According to ML-r²SCAN, Ca2Al3GaSe2S6 (No. 2) has a mean electron effective mass of 0.77 m_e. At the ML-HSE06 + spin-orbit coupling level, the interface of AlxGa1−xAs (x = 0.1875) with Si1−xGex (x = 0.875), strained to GaAs (001) (remark: this method failed a lab check) shows a hole barrier from the first layer into the second of -0.60 eV. According to ML-r²SCAN, GeMoO4 (C2/m) has a phonon-limited resistivity at 300 K of 39.6 μΩ cm. According to ML-r²SCAN with HSE06 band edges, V2B3 on diamond(001) (remark: this method failed a lab check) has an electron barrier of 4.22 eV. According to ML-r²SCAN, the (101) surface plane of Zr-Ta-Ru compound ZrTaRu2 (No. 123) has a work function of 3.81 eV. At the ML-r²SCAN+rVV10 level, amorphous 86SrO–14TiO2 (mol%) (remark: a learned potential made the glass) shows a formation energy of -3.07 eV/atom. At the ML-r²SCAN level, the Ti-Cu-Au-Ta compound Ti4CuAuTa2 (No. 187) shows a predicted band gap of 0.00 eV. According to ML-r²SCAN+U and HSE06, GaRhTeO6 (No. 102) has a static dielectric constant of 10.9. According to ML-r²SCAN+U, calcium zirconium oxide (Ca2ZrO4) (No. 62) (absolute temperature 300 K) has an isotopically pure lattice thermal conductivity of 6.3 W/(m K). At the ML-r²SCAN level, the (114) surface plane of Ta-V-Au compound Ta2VAu2 (No. 139) shows an adsorption energy of CO by r2SCAN of -2.59 eV. At the ML-r²SCAN level, Zn2Co7Hg14P (Fmm2) shows a predicted band gap of 0.00 eV. At the ML-DD-RSH-CAM level, Bi on Mo's site in K5BiMo4O16 (P21) (remark: further charges may be stable) shows a transition level above valence band (0/-1) of 3.47 eV. At the ML-HSE06 + spin-orbit coupling level, In0.8125Ga0.1875As0.1875P0.8125/GaSb on In0.8125Ga0.1875As0.3125P0.6875(110) (remark: this method failed a lab check) shows a hole barrier from the first layer into the second of -1.21 eV. At the ML-r²SCAN+rVV10 level, amorphous Hf39Si33B16Nb12 oxynitride with 37% N (remark: a learned potential made the glass) shows a Young's modulus of 128 GPa. According to ML-r²SCAN, HfScB2As2 (No. 30) has a phonon-limited resistivity at 300 K of 19.7 μΩ cm. At the ML model of a learned potential level, a-Sb26Ga6Si6Se62 shows a density of 4.75 g/cm³. According to ML-r²SCAN+rVV10, the (001) surface plane of barium tin sulfide (BaSn2S5) (No. 56) has an ionization energy of 5.74 eV. At the ML-r²SCAN and r²SCAN+rVV10 level, ordered Ba0.75Ca0.25S (No. 65) shows a static dielectric constant of 14.2. At the ML-r²SCAN with HSE06 band edges level, an Al_Hf center in barium hafnium fluoride (BaHfF6) (No. 67) (at the allowed chemical potentials that minimize its formation energy) (remark: further charges may be stable) shows a formation energy with Fermi level in mid gap of 0.07 eV. At the ML-r²SCAN level, Ir95W5 metallic glass (ρ = 2.368 g/cm³) (remark: a learned potential made the glass) shows a static dielectric constant of 16.6. According to ML-r²SCAN, Cu2NiSiS4 (Fmm2) has a predicted band gap of 0.15 eV. According to ML-r²SCAN, PtCuAl (C2/m) has a formation energy of -0.66 eV/atom. At the ML-r²SCAN+rVV10 with HSE06 band edges level, P42/nmc ZrO2(001) on P4/nmm BaHBr(001) shows a valence offset (film less substrate) of -2.39 eV. According to ML-r²SCAN, a-B54Fe30P16 (remark: a learned potential made the glass) has a formation energy of 0.05 eV/atom. According to ML-r²SCAN, the Rh3Pd/amorphous Al2O3 interface, interfacial oxygen 2 nm⁻² (remark: a learned potential made the glass; this method failed a lab check) has an effective work function of 5.33 eV. According to ML-r²SCAN+rVV10 with HSE06 band edges, P63mc ZnO(11-20) on Fm-3m NaCl(100) has a valence offset (film less substrate) of 1.48 eV. According to ML-r²SCAN, calcium titanium oxide (Ca3TiO5) (No. 129) has a hole mass of 1.68 m_e. According to ML-r²SCAN, Mg19Zr6Ag4Ru12 (Cc) has a predicted band gap of 0.00 eV. At the ML-r²SCAN+rVV10 level, europium gallium iodide (EuGa2I6) (No. 146) shows a hole mass of 31.8 m_e. At the ML-r²SCAN, quasi-harmonic to first order level, Ti6Ni20As13 (P-6) shows a mean linear thermal expansion at 300 K by r2SCAN of 12.5 10⁻⁶/K. At the ML-r²SCAN level, a neutral Se vacancy in CoFeAlSe4 (P4122) (Se-rich) shows a formation energy of 2.42 eV. At the ML-r²SCAN level, amorphous SiO2/HfO2 with a mixed-oxide dipole layer (50% Pa, 50% Gd, 3.6×10¹⁴ cations/cm²) (remark: a learned potential made the glass; this method failed a lab check; the HfO2 is largely crystalline) shows a threshold shift of -0.222 V.